Nb₃Ga on Ga₂AsSb(001)
functional: ML-r²SCAN with HSE06 band edges
remark: this method failed a lab check
E_c − E_F at the interface: 0.11 eV